# Estimates from a network trained on simulations for possibly hypothetical materials (not simulated directly)

With ML-r2SCAN+rVV10 shifted to the HSE06 gap, we obtain for AcBi2K3S6 [C2/m, no. 12] a direct absorption at 589 nm of 0.0 per μm.
With ML-r2SCAN shifted to the HSE06 gap, we obtain for Be3Ca4Ge3O12Te [P-43n, no. 218] a direct absorption at 589 nm of 0.0 per μm.
With ML-r2SCAN+rVV10 shifted to the HSE06 gap, we obtain for K3Na4Ca2AgTe6 [Ibam] a direct absorption at 589 nm of 0.0 per μm.
With ML-r2SCAN+U+rVV10 shifted to the HSE06 gap, we obtain for Co2CsSbBr8 [R-3, no. 148] a direct absorption at 589 nm of 0.0 per μm.
With ML-r2SCAN+U shifted to the HSE06 gap, we obtain for K2CaVF6 [Fm-3m] a direct absorption at 589 nm of 0.0 per μm.
Calculations on MgNaKI2Br2 [P1, no. 1] with ML-r2SCAN+rVV10 shifted to the HSE06 gap yield a direct absorption at 589 nm of 0.0 per μm.
With ML-r2SCAN+U shifted to the HSE06 gap, we obtain for SrMnO4Fe [Pnma, no. 62] a direct absorption at 589 nm of 0.1 per μm.
Calculations on Cr12MgO19 [P-31m, no. 162] with ML-r2SCAN shifted to the HSE06 gap+SOC yield a direct absorption at 589 nm of 0.0 per μm.
With ML-r2SCAN shifted to the HSE06 gap, we obtain for Y5LaB4O15 [Cc, no. 9] a direct absorption at 589 nm of 0.0 per μm.
Calculations on Zr2CaF10 [C2/c, no. 15] with ML-r2SCAN shifted to the HSE06 gap yield a direct absorption at 589 nm of 0.0 per μm.
With ML-r2SCAN shifted to the HSE06 gap, we obtain for Si2OsO4 [P-1] a direct absorption at 589 nm of 0.0 per μm.
With ML-r2SCAN+rVV10 shifted to the HSE06 gap, we obtain for AuLiK2S2 [C2/m, no. 12] a direct absorption at 589 nm of 0.0 per μm.